ML estimates for possibly hypothetical materials.

We ran ML-r2SCAN on Ca20Co3Ag15B2 [R-3m] and found that its E_form is -0.1 eV/atom.